Machine-learning estimates, not calculations

crystal & method & remark & interface separation energy [J m-2] \\
\hline
cubic BaMoO3(111)/tetragonal HfH2(101) & surrogate r²SCAN+rVV10 & - & 2.2 \\
anti-ThCr2Si2-type Gd2BiO2(101)/TiSi2(021) (Cmcm) & surrogate r²SCAN+rVV10 & - & 1.5 \\
cubic ScSe(100)/cubic KHgF3(110) & surrogate r²SCAN+rVV10 & this method failed a lab check: work of separation & 3.1 \\
P63/mmc Be(10-10) on Cmcm Hf3AlN(001) & surrogate r²SCAN+rVV10 & - & 3.3 \\
orthorhombic Ca2Ge(100)/cubic Li2AgSb(100) & surrogate r²SCAN+rVV10 & - & 1.4 \\
B2 PrMg(110)/cubic TiN(100) & surrogate r²SCAN+rVV10 & - & 1.6 \\
stannite Cu2CdSnTe4(001)/α-Mg3Sb2(10-11) & surrogate r²SCAN+rVV10 & - & 0.6 \\
stannite Ag2ZnSnS4(001)/zinc-blende ZnTe(100) & surrogate r²SCAN+rVV10 & - & 0.7 \\
Pm-3m ThTe(100) on Pnma CaZrO3(001) & surrogate r²SCAN+rVV10 & this method failed a lab check: work of separation & 2.1 \\
Pnma Pd3B(001) on Pnma YFeO3(100) & surrogate r²SCAN+rVV10 & this method failed a lab check: work of separation & 2.2 \\
Pm-3m NbIr3(110) on P63/mmc CuScO2(11-22) & surrogate r²SCAN+rVV10 & this method failed a lab check: work of separation & 2.7 \\
bcc V(110)/cubic Mo3Ga(110) & surrogate r²SCAN+rVV10 & - & 5.4 \\
CsCl-type PrHg(110)/monoclinic SrNb2O6(010) & surrogate r²SCAN+rVV10 & this method failed a lab check: work of separation & 1.4 \\
layered LiNbO2(0001)/orthorhombic ScAlN2(100) [wurtzite (11-20)] & surrogate r²SCAN+rVV10 & - & 1.6 \\
tetragonal CuInS2(101)/rhombohedral NaErS2(0001) & surrogate r²SCAN+rVV10 & - & 0.4 \\
Pm-3m LiTl(110) on P4/mcc TaTe4(100) & surrogate r²SCAN+rVV10 & - & 0.8 \\